Compound & Symmetry & System & Functional & Remark & Result \\
\hline
Mg₃Sn₂B₄ & No. 115 & - & ML-r2SCAN meta-GGA & - & plasma energy in r2SCAN 5.47 eV \\
Li₃In₃I₄Cl₂ & No. 1 & - & ML-r2SCAN meta-GGA & without LO-TO splitting & highest zone-center phonon frequency 368 cm⁻¹ \\
Ca₂CoCu₂ZnAs₄ & No. 156 & - & ML-r2SCAN meta-GGA & - & shear modulus 34.0 GPa \\
CaMg(CO₃)₂ & No. 148 & Ca–Mg exchange defect, charge: 0 & ML-r²SCAN+U & - & energy to exchange two nearby atoms 1.06 eV \\